# Estimates from a network trained on simulations for materials that may not exist

Calculations on LaYO3 (100) covered by tetragonal GeO2 (110), fit 2 with ML-r2SCAN+rVV10 with HSE06 band edges yield a valence band offset of GeO2 with respect to LaYO3 of -0.2 eV.

Calculations on Fm-3m RbH(110) on I-42d CuInSe2(103) with ML-r2SCAN+rVV10 with HSE06 band edges yield a valence band offset of RbH with respect to CuInSe2 of -1.1 eV.

Calculations on Cu2O (110) covered by Ca2SiO4 (100) with ML-r2SCAN+rVV10 with HSE06 band edges yield a valence band offset of Ca2SiO4 with respect to Cu2O of -2.5 eV.

Calculations on LaOF (100) covered by CuInO2 (11-20) with ML-r2SCAN+rVV10 with HSE06 band edges yield a valence band offset of CuInO2 with respect to LaOF of 2.0 eV.

Calculations on SnO2 (110) covered by Rh2O3 (010) with ML-r2SCAN+rVV10 with HSE06 band edges yield a valence band offset of Rh2O3 with respect to SnO2 of 1.4 eV.

With ML-r2SCAN+rVV10 with HSE06 band edges, we obtain for Pnna BiNbO4(010) on Fm-3m Rb2S(111) a valence band offset of BiNbO4 with respect to Rb2S of -1.2 eV.

Calculations on YF3 (010) covered by cubic GaN (110) with ML-r2SCAN+rVV10 with HSE06 band edges yield a valence band offset of GaN with respect to YF3 of 4.4 eV.

With ML-r2SCAN+rVV10 with HSE06 band edges, we obtain for PbS (100) covered by PtO2 (010) a valence band offset of PtO2 with respect to PbS of -1.1 eV.

Calculations on BaAgSb (10-12) covered by KAs (001), fit 3 with ML-r2SCAN+rVV10 with HSE06 band edges yield a valence band offset of KAs with respect to BaAgSb of -0.6 eV.

With ML-r2SCAN+rVV10 with HSE06 band edges, we obtain for AlNbO4 (001) covered by BaNiF6 (11-20) a valence band offset of BaNiF6 with respect to AlNbO4 of -2.3 eV.

Calculations on Ca2ZnN2 (110) covered by BaAgSb (10-12) with ML-r2SCAN+rVV10 with HSE06 band edges yield a valence band offset of BaAgSb with respect to Ca2ZnN2 of 1.4 eV.

Calculations on NdAlO3 (01-12) covered by NaF (100), fit 3 with ML-r2SCAN+rVV10 with HSE06 band edges (remark: 4f levels left out) yield a valence band offset of NaF with respect to NdAlO3 of -3.6 eV.